Estimated by a model fitted to DFT

At the surrogate HSE06 level, the nearest-neighbour configuration of Nb substituting for Zr and Sn occupying one Zr site in monoclinic ZrO2 in P21/c shows a binding energy, neutral complex from neutral partners of 0.04 eV. According to estimated HSE06, a vacancy left by a missing O atom and the Hf_i defect side by side in monoclinic HfO2 has a binding energy (positive if they attract) (Fermi level at the host's own trapped hole's level) of -1.52 eV. At the surrogate HSE06 level, a Ga atom occupying an As site paired with a Cr interstitial in zinc-blende GaAs shows a complex binding energy for total charge 0 of 1.49 eV. According to ML-estimated HSE06, a complex of Ca at a Ga site and substitutional Mo on the Ga sublattice in β-Ga2O3 in C2/m has a binding energy of the neutral pair of 2.9 eV.